These calculated values have been blurred a little, so none is exact.

The approximate r2SCAN+rVV10 with HSE06 band edges data give the ΔEv (film relative to the substrate) for an indium antimonide (110) (F-43m)/zinc aluminate (110) (Fd-3m) stack as about 3.58 eV.
With approximate r2SCAN+rVV10 with HSE06 band edges, the ΔEv (film relative to the substrate) for a lead(II) oxide (100) (Pbcm)/silver indium sulfide (101) (I-42d) stack is 0.42 eV.
For the ΔEv (film relative to the substrate) of an indium antimonide (110) (F-43m)/Bi2In4S9(001) (P21/m) stack, approximate r2SCAN+rVV10 with HSE06 band edges yields about 1.90 eV.
Approximate r2SCAN+rVV10 with HSE06 band edges puts the ΔEv (film relative to the substrate) for R-3m Bi2GeTe4(0001) on P21/m PbTi3O7(001) at 1.93 eV.
For a manganese(II) fluoride (110) (P42/mnm)/InGaO3(10-12) (P63/mmc) stack, the approximate r2SCAN+rVV10 with HSE06 band edges ΔEv (film relative to the substrate) is 1.22 eV.
[approximate r2SCAN+rVV10 with HSE06 band edges] The ΔEv (film relative to the substrate) for P-3m1 CaZn2P2(0001) on P2/c MgWO4(010) is about 4.05 eV.
Based on approximate r2SCAN+rVV10 with HSE06 band edges, the ΔEv (film relative to the substrate) for a Sb2TeSe2(0001) (R3m)/zinc telluride (110) (F-43m) stack is estimated at about 0.7 eV.
Modelling I4/mmm La2O2Te(101) on I4/mmm OsAl2(101) with approximate r2SCAN+rVV10 with HSE06 band edges, one finds that the ΔEv (film relative to the substrate) is about -1.43 eV.
Approximate r2SCAN+rVV10 with HSE06 band edges predicts the ΔEv (film relative to the substrate) for a magnesium germanium arsenide (110) (I-42d)/lanthanum fluoride selenide (10-12) (P63/mmc) stack to be 1.56 eV.
Note that the approximate r2SCAN+rVV10 with HSE06 band edges ΔEv (film relative to the substrate) for a magnesium titanate (10-14) (R-3)/cadmium sulfide (110) (F-43m) stack is about -2.39 eV.
The ΔEv (film relative to the substrate) for P-4m2 CdZnTe2(100) [zincblende (110)] on I-42d CuGaSe2(110), according to approximate r2SCAN+rVV10 with HSE06 band edges, is about 0.54 eV.
For a system consisting of an antimony telluride (0001) (R-3m)/strontium sulfide (100) (Fm-3m) stack, the approximate r2SCAN+rVV10 with HSE06 band edges ΔEv (film relative to the substrate) is about 0.1 eV.
What does approximate r2SCAN+rVV10 with HSE06 band edges give for the ΔEv (film relative to the substrate) of a BaAu2P4(001) (Fddd)/magnesium selenide (100) (Fm-3m) stack? about 0.6 eV.
When a silver aluminum selenide (110) (I-42d)/LaAsTe(001) (Pnma) stack is treated with approximate r2SCAN+rVV10 with HSE06 band edges, the ΔEv (film relative to the substrate) is -1.08 eV.
Approximate r2SCAN+rVV10 with HSE06 band edges predicts the ΔEv (film relative to the substrate) for C2/m Zn2V2O7(021) on P-1 In4Sn3O12(100) to be about 0.09 eV.
